Estimated by a model fitted to DFT

NaTl-type LiGa (110)/hexagonal NiAs (10-11) was studied in ML-predicted r2SCAN+rVV10, where its separation work equals 1.89 J/m^2.

Within ML-predicted r2SCAN+rVV10, orthorhombic Zr2Se (100)/tetragonal MnPd (110) is found to have a separation work of 2.37 J/m^2.

Im-3m Nb(110) on F-43m GaAs(110) was studied in ML-predicted r2SCAN+rVV10 (remark: this method failed a lab check: work of separation), where its separation work equals 2.49 J/m^2.

tetragonal BAsO4 (100)/cubic SiC2N4 (100) was studied in ML-predicted r2SCAN+rVV10, where its separation work equals 1.28 J/m^2.

F-43m AlSb(100) on I4/mmm Sr2TiO4(001) was studied in ML-predicted r2SCAN+rVV10, where its separation work equals 1.1 J/m^2.

tetragonal Nb4N5 (001)/body-centered tetragonal In (110) was studied in ML-predicted r2SCAN+rVV10, where its separation work equals 0.99 J/m^2.

Within ML-predicted r2SCAN+rVV10, orthorhombic ZrGe2 (010)/bcc Nb (110) is found to have a separation work of 4.48 J/m^2.

C40 TaGe2 (10-11)/hexagonal NiSb (10-11) was studied in ML-predicted r2SCAN+rVV10, where its separation work equals 2.37 J/m^2.

monoclinic LaTaO4 (100)/tetragonal TlInSe2 (110) was studied in ML-predicted r2SCAN+rVV10, where its separation work equals 0.83 J/m^2.

Within ML-predicted r2SCAN+rVV10, Cmcm SrSn(111) on R-3m YOF(01-12) (remark: this method failed a lab check: work of separation) is found to have a separation work of 0.6 J/m^2.

Fm-3m VN(100) on Fm-3m SrSe(100) was studied in ML-predicted r2SCAN+rVV10 (remark: this method failed a lab check: work of separation), where its separation work equals 0.63 J/m^2.

orthorhombic YGe3 (001)/orthorhombic Nb2C (100) was studied in ML-predicted r2SCAN+rVV10, where its separation work equals 2.93 J/m^2.

Within ML-predicted r2SCAN+rVV10, trigonal ZrS2 (0001)/orthorhombic BiF3 (100) is found to have a separation work of 0.28 J/m^2.

Within ML-predicted r2SCAN+rVV10, orthorhombic BaB2Se6 (001)/cubic AlAs (110) is found to have a separation work of 0.3 J/m^2.

Within ML-predicted r2SCAN+rVV10, orthorhombic TiSi (110)/bcc Nb (110) is found to have a separation work of 3.6 J/m^2.

Within ML-predicted r2SCAN+rVV10, hexagonal Hf (10-11)/hexagonal Ta2GaC (0001) is found to have a separation work of 4.54 J/m^2.